These calculated values have been blurred a little, so none is exact.

Here the segregation energy (from the interior of Si0.25Ge0.75) for the Ge/Si0.25Ge0.75(001) heterojunction with an interfacial Ge or Si atom replaced by Pb (incorporated dose: 1.59x10^14 at/cm2) (remark: the alloy is an ordered stand-in) is given by approximate HSE06 as about -0.1 eV.
System: interstitial Br at the Ge/Si(111) interface (incorporated dose: 1.95x10^14 at/cm2) (remark: another sort of site lies lower); functional: approximate HSE06; segregation energy (from the interior of Ge): 0.03 eV.
Applied to substitutional Sb on the Si site at the GaP/Si(001) interface (incorporated dose: 1.69x10^14 at/cm2), approximate r²SCAN gives the segregation energy (from the interior of Si) as 0.0 eV.
Within the approximate r²SCAN approximation, the segregation energy (from the interior of Ge) for Br in an interfacial interstitial site of the Ge-on-Si0.25Ge0.75(001) heterostructure (incorporated dose: 0.79x10^14 at/cm2) (remark: the alloy is an ordered stand-in) takes the value about 0.05 eV.
At the approximate r²SCAN level, the segregation energy (from the interior of Si0.5Ge0.5) for F_i at the Si0.5Ge0.5/Ge(001) heterointerface (incorporated dose: 1.55x10^14 at/cm2) (remark: the alloy is an ordered stand-in) is about -0.1 eV.
What does approximate r²SCAN give for the segregation energy (from the interior of Si) of Cu_i at the Si0.5Ge0.5/Si(001) heterointerface (incorporated dose: 0.84x10^14 at/cm2) (remark: another sort of site lies lower; the alloy is an ordered stand-in)? about 0.0 eV.
For Li_i at the Si0.75Ge0.25/Si(110) heterointerface (incorporated dose: 1.19x10^14 at/cm2) (remark: the alloy is an ordered stand-in), the segregation energy (from the interior of Si) at the approximate HSE06 level of theory is about -0.05 eV.
Within the approximate HSE06 approximation, the segregation energy (from the interior of In0.5Ga0.5As) for Ge in place of Ga or In at the interface of In0.5Ga0.5As on InP(001) (1.43×10¹⁴ per cm²) takes the value about 0.06 eV.
Property: segregation energy (from the interior of In0.5Ga0.5P); system: the S-on-P substitutional defect at the interface of In0.5Al0.5P on (001)-oriented In0.5Ga0.5P (incorporated dose: 1.55x10^14 at/cm2); approximate r²SCAN value: 0.04 eV.
For N replacing As or P at the interface of In0.5Ga0.5As grown on InP(001) (incorporated dose: 0.72x10^14 at/cm2), approximate r²SCAN gives the segregation energy (from the interior of In0.5Ga0.5As) as about -0.1 eV.
What does approximate HSE06 give for the segregation energy (from the interior of Ge) of Bi in place of Ge or Si at the interface of Ge on Si0.25Ge0.75(001) (1.59×10¹⁴ per cm²) (remark: the alloy is an ordered stand-in)? about -0.1 eV.
With exchange and correlation described by approximate r²SCAN, the segregation energy (from the interior of Ge) for Zn in place of Ge or Si at the interface of Ge on Si(110) (0.8×10¹⁴ per cm²) is about 0.05 eV.
The approximate HSE06 value of the segregation energy (from the interior of Si) for In incorporated on Ge or Si sites at the boundary between the Si0.5Ge0.5 layer and the underlying Si(111) (incorporated dose: 1.95x10^14 at/cm2) (remark: the alloy is an ordered stand-in) is -0.23 eV.
Approximate HSE06 predicts the segregation energy (from the interior of AlN) for Sb in place of N at the interface of AlN on GaN(0001) (2.85×10¹⁴ per cm²) to be about -1.83 eV.
In this work, the segregation energy (from the interior of In0.5Al0.5As) for Zn replacing Al or In at the interface of In0.5Al0.5As grown on InP(001) (incorporated dose: 0.72x10^14 at/cm2) at the approximate r²SCAN level is 0.04 eV.
Here the segregation energy (from the interior of Si0.5Ge0.5) for Cl_i at the Si0.5Ge0.5/Ge(001) heterointerface (incorporated dose: 0.78x10^14 at/cm2) (remark: the alloy is an ordered stand-in) is given by approximate r²SCAN as about 0.2 eV.
The approximate r²SCAN segregation energy (from the interior of GaAs) for Cd replacing Ga or In at the interface of In0.5Ga0.5P grown on GaAs(001) (incorporated dose: 0.78x10^14 at/cm2) is -0.1 eV.
